Machine-learning estimates, not calculations

Calculations on N on O's site next to interstitial Fe in α-Al2O3 (space group R-3c) with ML-HSE yield a binding energy of the complex (energy released on pairing) for N_O[-] + Feᵢ[2+] -> (N_O–Feᵢ)[+] of 2.22 eV.

Calculations on Zn on La's site next to a vacancy of O in hexagonal La2O3 (space group P-3m1) with ML-predicted HSE yield a binding energy of the complex (energy released on pairing) for neutral pair from neutral constituents of 3.89 eV.

With surrogate HSE, we obtain for potassium incorporated on the silicon sublattice next to hydrogen at an interstitial site in HfSiO₄ (space group I4₁/amd) a binding energy of the complex (energy released on pairing) for K_Si[-] + Hᵢ[+] -> (K_Si–Hᵢ)[0] of 1.8 eV.

Calculations on nitrogen incorporated on the oxygen sublattice next to sulfur incorporated on the oxygen sublattice in rutile SnO₂ with surrogate HSE (remark: shallow levels aren't counted) yield a transition level ε(4+/3+) measured from the VBM of 0.59 eV.

With surrogate HSE, we obtain for hydrogen at an interstitial site next to manganese at an interstitial site in rutile GeO₂ a binding energy of the complex (energy released on pairing) for Hᵢ[+] + Mnᵢ[0] -> (Hᵢ–Mnᵢ)[+] of 0.57 eV.

With ML-estimated HSE, we obtain for sodium incorporated on the gallium sublattice next to tantalum incorporated on the gallium sublattice in zinc-blende GaAs (space group F-43m) (remark: shallow levels aren't counted) a transition level ε(0/-) measured from the VBM of 1.13 eV.

With ML-HSE, we obtain for interstitial manganese diffusion in SiC (space group P6₃mc) (4H, singly positive) a migration barrier of 3.35 eV.

Calculations on gallium incorporated on the nitrogen sublattice next to chlorine at an interstitial site in 2H-AlN with ML-HSE (remark: shallow levels aren't counted) yield a transition level ε(2+/+) measured down from the CBM of 3.9 eV.

With ML-estimated HSE, we obtain for gallium incorporated on the scandium sublattice next to rhenium incorporated on the scandium sublattice in cubic Sc₂O₃ a binding energy of the complex (energy released on pairing) for neutral pair from neutral constituents of 0.17 eV.

With ML-estimated HSE, we obtain for scandium incorporated on the silicon sublattice next to scandium incorporated on the silicon sublattice in alpha-quartz SiO₂ (space group P3₂21) a binding energy of the complex (energy released on pairing) for neutral pair from neutral constituents of 0.97 eV.

With ML-estimated HSE, we obtain for beryllium incorporated on the gallium sublattice next to sodium at an interstitial site in wurtzite GaN (space group P6₃mc) a binding energy of the complex (energy released on pairing) for EF = Ev + Eg/2 of 0.85 eV.

With ML-estimated HSE, we obtain for boron incorporated on the indium sublattice next to sodium incorporated on the indium sublattice in cubic InP (space group F-43m) (remark: shallow levels aren't counted) a transition level ε(-/2-) measured from the VBM of 0.52 eV.

Calculations on titanium incorporated on the hafnium sublattice next to beryllium at an interstitial site in monoclinic HfO₂ (space group P2₁/c) with estimated HSE yield a binding energy of the complex (energy released on pairing) for Ti_Hf[-] + Beᵢ[2+] -> (Ti_Hf–Beᵢ)[+] of 1.13 eV.

Calculations on nitrogen-vacancy-assisted migration of nitrogen-site zinc in TiN (space group Fm-3m) (rock-salt) with surrogate r²SCAN yield a migration barrier of 3.54 eV.

With ML-predicted HSE, we obtain for interstitial iron diffusion in Ga₂O₃ (space group C2/m) (β-phase, net charge 0) a migration barrier of 0.14 eV.

Calculations on La on Be's site next to P on Be's site in wurtzite BeO (space group P63mc) with surrogate HSE yield a binding energy of the complex (energy released on pairing) for La_Be[-] + P_Be[3-] -> (La_Be–P_Be)[4-] of 1.23 eV.

With estimated HSE, we obtain for a substitutional germanium atom next to nickel at an interstitial site in diamond cubic Si a binding energy of the complex (energy released on pairing) for neutral pair from neutral constituents of -0.07 eV.

With surrogate HSE, we obtain for carbon incorporated on the yttrium sublattice next to nickel at an interstitial site in cubic Y₂O₃ (remark: shallow levels aren't counted) a transition level ε(2+/+) measured from the VBM of 2.57 eV.

Calculations on tin incorporated on the gallium sublattice next to titanium incorporated on the gallium sublattice in CuAu-I ordered InGaAs₂ (space group P-4m2) (compositionally ordered alloy) with surrogate HSE yield a binding energy of the complex (energy released on pairing) for Sn_Ga[+] + Ti_Ga[+] -> (Sn_Ga–Ti_Ga)[2+] of -0.25 eV.

With ML-estimated HSE, we obtain for Te on Ge's site next to interstitial O in diamond-cubic Ge (space group Fd-3m) a binding energy of the complex (energy released on pairing) for n-type limit, EF = Ec of 0.11 eV.

Calculations on Li on W's site next to Sc on W's site in 2H-WS2 (space group P63/mmc) with estimated HSE yield a binding energy of the complex (energy released on pairing) for Li_W[0] + Sc_W[-] -> (Li_W–Sc_W)[-] of 0.89 eV.

With ML-estimated HSE, we obtain for silver incorporated on the zirconium sublattice next to molybdenum incorporated on the zirconium sublattice in monoclinic ZrO₂ (space group P2₁/c) a binding energy of the complex (energy released on pairing) for Ag_Zr[3-] + Mo_Zr[0] -> (Ag_Zr–Mo_Zr)[3-] of 0.2 eV.

Calculations on lutetium incorporated on the zinc sublattice next to antimony incorporated on the zinc sublattice in ZnTe (space group F-43m) with surrogate HSE yield a binding energy of the complex (energy released on pairing) for neutral pair from neutral constituents of 1.31 eV.

With estimated HSE, we obtain for Ag on Al's site next to F on As's site in zinc-blende AlAs (space group F-43m) a binding energy of the complex (energy released on pairing) for neutral pair from neutral constituents of 2.72 eV.